Surrogate-model predictions

TmMg(110) (Pm-3m) on top of Nb(100) (Im-3m) by ML-predicted r2SCAN+rVV10 -> work of separation per unit area 2.9 J/m²
Fm-3m Th(100) on Cmcm BaCu4S3(021) by ML-predicted r2SCAN+rVV10 (remark: this method failed a lab check: work of separation) -> work of separation per unit area 2.44 J/m²
Ti(0001) (P6<sub>3</sub>/mmc) on top of Sc<sub>2</sub>Se<sub>3</sub>(001) (Fddd) by ML-predicted r2SCAN+rVV10 (remark: this method failed a lab check: work of separation) -> work of separation per unit area 1.97 J/m²
Mo<sub>2</sub>C(010) (Pbcn) on top of Mg<sub>2</sub>Sn(110) (Fm-3m) by ML-predicted r2SCAN+rVV10 (remark: this method failed a lab check: work of separation) -> work of separation per unit area 2.63 J/m²
W<sub>2</sub>C(010) (Pbcn) on top of FeSn(10-10) (P6/mmm) by ML-predicted r2SCAN+rVV10 -> work of separation per unit area 3.49 J/m²
TaSb<sub>2</sub>(20-1) (C2/m) on top of Co<sub>2</sub>MnGe(100) (Fm-3m) by ML-predicted r2SCAN+rVV10 -> work of separation per unit area 2.87 J/m²
BaZnOS(011) (Cmcm) on top of CdBr<sub>2</sub>(0001) (P6<sub>3</sub>mc) [4H polytype] by ML-predicted r2SCAN+rVV10 -> work of separation per unit area 0.33 J/m²
InAs(100) (F-43m) on top of NaI(100) (Fm-3m) by ML-predicted r2SCAN+rVV10 -> work of separation per unit area 0.44 J/m²
P-6m2 WC(10-10) on Pm-3m MgPd(110) by ML-predicted r2SCAN+rVV10 -> work of separation per unit area 3.03 J/m²
YSe(100) (Fm-3m) on top of CoAl<sub>2</sub>O<sub>4</sub>(100) (Fd-3m) by ML-predicted r2SCAN+rVV10 (remark: this method failed a lab check: work of separation) -> work of separation per unit area 2.56 J/m²
I4/mmm MoSi2(101) on P212121 BeO2H2(011) by ML-predicted r2SCAN+rVV10 (remark: this method failed a lab check: work of separation) -> work of separation per unit area 0.71 J/m²
TaSb<sub>2</sub>(001) (C2/m) on top of NiMnSb(111) (F-43m) by ML-predicted r2SCAN+rVV10 -> work of separation per unit area 2.83 J/m²